Calculated results with some random noise added

approximate HSE06 run on zinc-blende InP, 1NN complex of Zn at a site normally held by In with a single In vacancy (remark: Zn_In–v_In(0) can rearrange into a lower defect; the host may rearrange around Zn_In–v_In(0); Zn_In–v_In can rearrange into a lower defect) finished: (0/-3) level measured from the valence band maximum = 1.47 eV